Surrogate-model predictions

crystal, method, remark, result
Zr(0001)/TiSi-terminated Mn5Si3-structured Ti5Si3(10−11) interface, ML-predicted r2SCAN+rVV10, "this method has passed no lab check, and failed one on pairs that react", reversible work per unit area to separate the interface into two free surfaces 3.52 J/m^2
orthorhombic BaCO3(100) on an orthorhombic YCrO3(110) substrate, ML-predicted r2SCAN+rVV10, -, work per unit area to separate the interface into two free surfaces 1.16 J/m^2